Machine-learning estimates, not calculations

With estimated r2SCAN+rVV10, we obtain for a MoP(10-10) [P-6m2]/TiSe2(0001) [P-3m1] junction a work of separation W_sep of 0.51 J/m^2. With estimated r2SCAN+rVV10, we obtain for an IrGe(001) [Pnma]/GeSb2Te4(0001) [R-3m] junction (remark: this method failed a lab check: work of separation) a work of separation W_sep of 0.81 J/m^2.